Compound & Symmetry & Method & Optical absorption edge at 1 μm⁻¹ (direct transitions only) [eV] \\
\hline
Tl2TeS4 & C2/m & ML-r²SCAN+rVV10 shifted to the HSE06 gap & 1.63 \\
CaLaNaSSe2 & Cmcm, #63 & ML-r²SCAN+rVV10 shifted to the HSE06 gap & 3.13 \\
LiZnAgC2O6 & P-1, #2 & ML-r²SCAN+rVV10 shifted to the HSE06 gap & 5.24 \\
Rb2FeSb2 & Cmcm, #63 & ML-r²SCAN+rVV10 shifted to the HSE06 gap & 1.26 \\
Sm6AsH14C3N2O4 & P-1, #2 & ML-r²SCAN+rVV10 shifted to the HSE06 gap & 2.54 \\
CsNbBr3Cl3 & R3m & ML-r²SCAN+rVV10 shifted to the HSE06 gap & 2.65 \\
Na10Po2Se3S15 & Cc & ML-r²SCAN shifted to the HSE06 gap & 2.42 \\
Rb2Ge2IrCl2F7 & R3m, #160 & ML-r²SCAN+rVV10 shifted to the HSE06 gap & 4.38 \\
Zn4FeO5 & P3m1, #156 & ML-r²SCAN+U shifted to the HSE06 gap & 1.72 \\
YLi5Te4 & Immm, #71 & ML-r²SCAN+rVV10 shifted to the HSE06 gap & 2.74 \\
Nb4H30C16SeSO2 & P-1, #2 & ML-r²SCAN+rVV10 shifted to the HSE06 gap & 2.87 \\
Fr2Al2O(PO4)2 & P-1, #2 & ML-r²SCAN shifted to the HSE06 gap & 7.44 \\
C17H16O3 & P21 & ML-r²SCAN+rVV10 shifted to the HSE06 gap & 3.90 \\
Ni5O8 & P3121, #152 & ML-r²SCAN+U shifted to the HSE06 gap & 2.03 \\
TlMg15ScSi7O32 & Cm, #8 & ML-r²SCAN shifted to the HSE06 gap & 4.77 \\
Na4Ta3NbO12 & P21/c, #14 & ML-r²SCAN shifted to the HSE06 gap & 4.51 \\
Zn2C3N9 & C2/c, #15 & ML-r²SCAN shifted to the HSE06 gap & 3.77 \\
FrTl2VSe4 & I-42m, #121 & ML-r²SCAN+rVV10 shifted to the HSE06 gap & 2.37 \\
La2MnO2S2 & P-4m2, #115 & ML-r²SCAN shifted to the HSE06 gap & 3.62 \\
C4H10Zn2I2N2 & C2/c, #15 & ML-r²SCAN+rVV10 shifted to the HSE06 gap & 4.81 \\
La2CrN4 & Pnma, #62 & ML-r²SCAN shifted to the HSE06 gap & 2.63 \\
Cs2FrK3Br6 & C2/m, #12 & ML-r²SCAN+rVV10 shifted to the HSE06 gap & 5.46 \\
YBO2Te & Cmc21, #36 & ML-r²SCAN shifted to the HSE06 gap & 2.95 \\
La4Bi4Se9S3 & P21/m, #11 & ML-r²SCAN+rVV10 shifted to the HSE06 gap & 1.82 \\
CsLiYCl5 & C2/c, #15 & ML-r²SCAN+rVV10 shifted to the HSE06 gap & 6.40 \\
Sb2Zn2Se5 & P-3m1, #164 & ML-r²SCAN+rVV10 shifted to the HSE06 gap & 1.27 \\
CsNaAl22O34 & Ama2, #40 & ML-r²SCAN shifted to the HSE06 gap & 6.77 \\
NaGaSb4 & Pnma, #62 & ML-r²SCAN+rVV10 shifted to the HSE06 gap & 0.98 \\
ThTeF2 & P4/nmm, #129 & ML-r²SCAN+rVV10 shifted to the HSE06 gap & 1.75 \\
RbScF4 & Cmmm, #65 & ML-r²SCAN shifted to the HSE06 gap & 8.91 \\
Ti2Ni2GaSb & I-42d, #122 & ML-r²SCAN shifted to the HSE06 gap & 1.04 \\
GaGeMoWO9 & P42nm, #102 & ML-r²SCAN+U shifted to the HSE06 gap & 2.58 \\